Predictions of a model fitted to DFT (not simulated directly)

With ML-DFT-r2SCAN, we obtain for CaMgF4 [Cmc21] an electronic contribution to the dielectric constant of 2.06.

Calculations on Co17Y4AcSi3B3 [Cmmm, #65] with ML-DFT-r2SCAN yield a shear modulus of 77 GPa.